Machine-learning estimates, not calculations

At the ML-estimated r2SCAN+rVV10 level, potassium magnesium hydride (110)/sodium bromide (100) shows a work of separation of 0.4 J/m².

At the ML-estimated r2SCAN+rVV10 level, P63/mmc Mg(10-11) on R-3m RbErO2(0001) (remark: this method failed a lab check: work of separation) shows a work of separation of 0.2 J/m².

At the ML-estimated r2SCAN+rVV10 level, Ru2Si(010)/V8N(100) shows a work of separation of 6 J/m².

According to ML-estimated r2SCAN+rVV10, diplatinum silicide (101)/titanium dioxide (101) [I41/amd] (remark: this method failed a lab check: work of separation) has a work of separation of 0.7 J/m².

According to ML-estimated r2SCAN+rVV10, silicon ditelluride (0001)/CuBSe2(110) (remark: this method failed a lab check: work of separation) has a work of separation of 0.2 J/m².

At the ML-estimated r2SCAN+rVV10 level, P4/mbm YB4(001) on P63/mmc Hf(10-10) shows a work of separation of 5.4 J/m².

At the ML-estimated r2SCAN+rVV10 level, P63/mmc Ru(10-11) on I4/mcm CoSn2(101) shows a work of separation of 3.8 J/m².

At the ML-estimated r2SCAN+rVV10 level, scandium monogermanide (001)/SrCaSi(001) (remark: this method failed a lab check: work of separation) shows a work of separation of 1.2 J/m².

At the ML-estimated r2SCAN+rVV10 level, Y5Ge3(10-10)/ScNiBi(110) (remark: this method failed a lab check: work of separation) shows a work of separation of 2.1 J/m².

According to ML-estimated r2SCAN+rVV10, PdCoO2(01-15)/iron diphosphide (010) (remark: this method failed a lab check: work of separation) has a work of separation of 2.5 J/m².

According to ML-estimated r2SCAN+rVV10, Cmcm ZrGe2(010) on Im-3m K(111) has a work of separation of 1.2 J/m².

According to ML-estimated r2SCAN+rVV10, tantalum nitride (10-10) [P-62m]/Cr5B3(101) has a work of separation of 4.9 J/m².

At the ML-estimated r2SCAN+rVV10 level, zirconium silicate (100)/InGaO3(0001) shows a work of separation of 1 J/m².

At the ML-estimated r2SCAN+rVV10 level, Pm-3m HoRh(111) on Pnma SrHfO3(010) (remark: this method failed a lab check: work of separation) shows a work of separation of 2 J/m².

At the ML-estimated r2SCAN+rVV10 level, Al3Sc(111)/iridium monosilicide (011) (MnP type) (remark: this method has passed no lab check, and failed one on pairs that react) shows a work of separation of 3.1 J/m².

At the ML-estimated r2SCAN+rVV10 level, I4/mcm V5Si3(110) on I4/mcm Zr2Ni(110) shows a work of separation of 4.1 J/m².

According to ML-estimated r2SCAN+rVV10, P4/nmm BaHBr(001) on P42/nmc HfO2(001) has a work of separation of 0.4 J/m².

According to ML-estimated r2SCAN+rVV10, P6/mmm YGa2(11-20) on R-3m MoB2(01-12) has a work of separation of 3.2 J/m².

According to ML-estimated r2SCAN+rVV10, LaCuO3(10-14)/hafnium monosilicide (110) has a work of separation of 3.9 J/m².

At the ML-estimated r2SCAN+rVV10 level, potassium(100)/Cr3C(011) shows a work of separation of 1 J/m².

According to ML-estimated r2SCAN+rVV10, FeAl6(100)/NiMnSb(100) has a work of separation of 3 J/m².

According to ML-estimated r2SCAN+rVV10, bismuth iridate (110)/Ti5Te4(100) has a work of separation of 2.8 J/m².

At the ML-estimated r2SCAN+rVV10 level, dinickel germanide (100)/terbium oxytelluride (102) (remark: this method failed a lab check: work of separation) shows a work of separation of 1.5 J/m².

According to ML-estimated r2SCAN+rVV10, Fm-3m LaMg3(100) on P-3m1 La2O3(01-11) (remark: this method failed a lab check: work of separation) has a work of separation of 1.1 J/m².

According to ML-estimated r2SCAN+rVV10, cadmium(0001)/Ti-terminated titanium aluminum carbide 312 (0001) (312 MAX type) (remark: this method has passed no lab check, and failed one on pairs that react) has a work of separation of 3 J/m².

At the ML-estimated r2SCAN+rVV10 level, magnesium(0001)/praseodymium aluminate (01-12) (remark: this method failed a lab check: work of separation) shows a work of separation of 1 J/m².

At the ML-estimated r2SCAN+rVV10 level, yttrium monoselenide (100)/cadmium(0001) shows a work of separation of 0.9 J/m².

According to ML-estimated r2SCAN+rVV10, nickel(001)/Hf-terminated hafnium diboride (0001) (aluminium diboride type) (remark: this method has passed no lab check, and failed one on pairs that react) has a work of separation of 5.4 J/m².

According to ML-estimated r2SCAN+rVV10, Al3Sc(111)/potassium tantalate (110) (cubic perovskite type) (remark: this method failed a lab check: a work of adhesion's change between two substrates) has a work of separation of 1.2 J/m².

According to ML-estimated r2SCAN+rVV10, Ba2NF(10-14)/silicon(100) has a work of separation of 2.8 J/m².

At the ML-estimated r2SCAN+rVV10 level, nickel monosilicide (001)/potassium tetrachloroplatinate (001) (remark: this method failed a lab check: work of separation) shows a work of separation of 0.5 J/m².

At the ML-estimated r2SCAN+rVV10 level, I4/mmm Gd2BiO2(103) on Pm-3m PdCu3(100) shows a work of separation of 1.7 J/m².